{"formula": "Mo2SiO6", "sg": "P21", "xc": "ML-DFT (r2SCAN)", "saturation magnetisation μ_0M_s [T]": 0.001}